Estimated by a model fitted to DFT

HfO2 in Pca21, complex of Lu at a site normally held by Hf and La on the Hf sublattice at nearest-neighbour separation
functional: ML-estimated HSE06
Fermi-level-dependent binding energy at the host's own trapped hole's level: 0.69 eV